Approximate values from a learned model:

ML-r2SCAN run on Nb3Cr3SnNi (space group #146), (11-20) surface finished: specific surface energy = 2.09 J/m2
ML-r2SCAN+rVV10 run on Cs3K2Li5Cd10Br30 (space group R32), (01-15) surface finished: specific surface energy = 0.27 J/m2
ML-r2SCAN run on CuMg2GaTe4 (space group #82), (102) surface finished: specific surface energy = 0.39 J/m2
ML-r2SCAN run on CsSn4O8 (space group I4/m), (001) surface finished: specific surface energy = 0.55 J/m2
ML-r2SCAN+rVV10 run on Rb2ScRe(CN)6 (space group #225), (110) surface finished: specific surface energy = 0.88 J/m2
ML-r2SCAN run on Ti2AuCo3 (space group #166), (12-32) surface finished: specific surface energy = 2.08 J/m2
ML-r2SCAN run on SrRu2Sn2B (space group #123), (101) surface finished: specific surface energy = 1.22 J/m2
ML-r2SCAN run on Sr6NiIn2 (space group #189), (21-30) surface finished: specific surface energy = 0.48 J/m2
ML-r2SCAN+U run on La3LuO6 (space group #206), (100) surface finished: specific surface energy = 1.07 J/m2
ML-r2SCAN+rVV10 run on Ca2Rh2Sn (space group #65), (111) surface finished: specific surface energy = 1.13 J/m2
ML-r2SCAN run on Sc4SrSi3 (space group Pmm2), (001) surface finished: specific surface energy = 0.65 J/m2
ML-r2SCAN run on CaZn2Ni3Pd3W (space group #132), (100) surface finished: specific surface energy = 1.54 J/m2
ML-r2SCAN run on Pd3AgBi (space group P21/m), (31-1) surface finished: specific surface energy = 1.00 J/m2
ML-PBEsol run on HfTi2Co4Si2Sb (space group #44), (100) surface finished: specific surface energy = 2.15 J/m2
ML-r2SCAN run on SrIrO3 (space group #62), (101) surface finished: specific surface energy = 1.21 J/m2
ML-r2SCAN run on stannic sulfide (space group #205), (110) surface finished: specific surface energy = 0.18 J/m2